Estimates, from a fitted model

# ML-estimated Debye temperature [K]; ML-estimated linear thermal expansion coefficient [10⁻⁶/K]; ML-estimated heat of formation [eV atom⁻¹]
Na2Sn2Sb2O = 178, 22.8, -0.67
Bi<sub>5</sub>Mg<sub>5</sub>Ca<sub>4</sub> = 222, 17.5, -0.66
AsNaO6Ta = 371, 8.7, -2.25
Ru0.25Cu0.75 = 341, 12.7, 0.15
Sr2CuS0.6W0.4O6 = 372, 11.4, -2.41
Lu<sub>0.6</sub>In<sub>0.4</sub> (P6<sub>3</sub>/mmc, no. 194) = 183, 13.8, -0.49
AlMn<sub>2</sub>Gd = 333, 14.5, -0.30
RhEu<sub>4</sub> = 125, 25.4, -0.32